compound & theory & remark & formation energy [eV/atom] \\
\hline
amorphous Ge50Si8Sb17Te11Se14 (at.%) & ML-r²SCAN+D3 & a learned potential made the glass & 0.00 \\
amorphous Ge6Si23As27Te44 (at.%) & ML-r²SCAN+D3 & a learned potential made the glass & 0.06 \\
amorphous Si60Sc40 oxynitride with 23% N & ML-r2SCAN & a learned potential made the glass & -2.73 \\
amorphous Si30Se63S7 (at.%) & ML-r²SCAN+D3 & a learned potential made the glass & -0.40 \\
amorphous (La2O3)0.305(SiO2)0.473(Y2O3)0.221 & ML-r2SCAN & a learned potential made the glass & -3.47 \\
amorphous Ga11Ge33S56 (at.%) & ML-r²SCAN+D3 & a learned potential made the glass & -0.34 \\
amorphous Ga17Si8As22Se53 (at.%) & ML-r²SCAN+D3 & a learned potential made the glass & -0.30 \\
amorphous Si3Sb26Te18Se53 (at.%) & ML-r²SCAN+D3 & a learned potential made the glass & -0.11 \\
amorphous Al61Ta32Si7 oxide & ML-r2SCAN & a learned potential made the glass & -3.04 \\
amorphous Si59Sr32Al9 oxide & ML-r2SCAN & a learned potential made the glass & -3.10 \\
amorphous Ge7As11Te70Se12 (at.%) & ML-r²SCAN+D3 & a learned potential made the glass & 0.08 \\
amorphous Ge33Si27Se25S15 (at.%) & ML-r²SCAN+D3 & a learned potential made the glass & -0.14 \\
amorphous Si79Ta21 oxide & ML-r2SCAN & a learned potential made the glass & -2.93 \\
amorphous Sc0.47Si0.3Ta0.23O0.96N0.61 & ML-r2SCAN & a learned potential made the glass & -2.45 \\
amorphous Si0.43Sc0.29La0.28O0.91N0.54 & ML-r2SCAN & a learned potential made the glass & -2.64 \\
amorphous Si20Te8S72 (at.%) & ML-r²SCAN+D3 & a learned potential made the glass & -0.33 \\
amorphous Si0.42Mg0.34Y0.24O0.84N0.47 & ML-r2SCAN & a learned potential made the glass & -2.44 \\
amorphous Si66Ta20Al14 oxynitride with 38% N & ML-r2SCAN & a learned potential made the glass & -2.13 \\
amorphous (SiO2)0.675(Al2O3)0.15(Sc2O3)0.1(TiO2)0.075 & ML-r2SCAN & a learned potential made the glass & -3.09 \\
amorphous (SiO2)0.611(Al2O3)0.236(Ta2O5)0.153 & ML-r2SCAN & a learned potential made the glass & -2.97 \\
amorphous Si0.73Ta0.27O1.86N0.18 & ML-r2SCAN & a learned potential made the glass & -2.71 \\
amorphous (SiO2)0.742(Al2O3)0.189(Sc2O3)0.069 & ML-r2SCAN & a learned potential made the glass & -3.04 \\
amorphous Ga23Te40S37 (at.%) & ML-r²SCAN+D3 & a learned potential made the glass & -0.31 \\
amorphous Ge5As13Sb15Se67 (at.%) & ML-r²SCAN+D3 & a learned potential made the glass & -0.09 \\
amorphous (MgO)0.482(TiO2)0.471(La2O3)0.047 & ML-r2SCAN & a learned potential made the glass & -3.00 \\
amorphous Si96Ta4 oxide & ML-r2SCAN & a learned potential made the glass & -2.92 \\
amorphous (Al2O3)0.57(Ta2O5)0.35(Sc2O3)0.08 & ML-r2SCAN & a learned potential made the glass & -3.09 \\
amorphous (SiO2)0.68(TiO2)0.2(SrO)0.12 & ML-r2SCAN & a learned potential made the glass & -3.02 \\
amorphous Mg0.56Si0.34La0.1O1.19N0.13 & ML-r2SCAN & a learned potential made the glass & -2.81 \\
amorphous Ge26As19Te55 (at.%) & ML-r²SCAN+D3 & a learned potential made the glass & 0.08 \\
amorphous Ga4Ge13Si83 (at.%) & ML-r²SCAN+D3 & a learned potential made the glass & -0.48 \\
amorphous (La2O3)0.429(SiO2)0.386(TiO2)0.186 & ML-r2SCAN & a learned potential made the glass & -3.46 \\